Estimated by a model fitted to DFT

crystal; functional; remark; work of separation [J/m²]
P63/mmc Hf(10-11) on P63/mcm Zr5Si3(10-10); estimated r2SCAN+rVV10; -; 3.68
cubic lithium antimonide (110) on top of rhombohedral copper indium oxide (01-12); estimated r2SCAN+rVV10; -; 1.02
hexagonal manganese arsenide (10-11) on top of cubic LaZn (110); estimated r2SCAN+rVV10; -; 2.22
hexagonal palladium silicide (11-21) on top of monoclinic tantalum diantimonide (10-1); estimated r2SCAN+rVV10; -; 1.57
cubic ThRh3 (111) on top of orthorhombic TlAgTe (101); estimated r2SCAN+rVV10; this method failed a lab check: work of separation; 1.9
C2/m TaTe2(20-1) on Cmmm Ta5B6(010); estimated r2SCAN+rVV10; -; 1.13
cubic NdCd (100) on top of cubic gallium arsenide (100); estimated r2SCAN+rVV10; this method failed a lab check: work of separation; 3.04
cubic V3Sb (110) on top of orthorhombic YGe (010); estimated r2SCAN+rVV10; -; 3.35
rhombohedral PtCoO2 (0001) on top of cubic gallium phosphide (110); estimated r2SCAN+rVV10; this method failed a lab check: work of separation; 3.82
cubic praseodymium(III) oxide (110) on top of tetragonal Ga2AsP (100) [zincblende (110)]; estimated r2SCAN+rVV10; -; 1.54
cubic silver (110) on top of hexagonal Zr5Al3C (0001); estimated r2SCAN+rVV10; -; 2.61
hexagonal titanium silicon carbide (0001) on top of hexagonal yttrium disilicide (10-11); estimated r2SCAN+rVV10; -; 3.52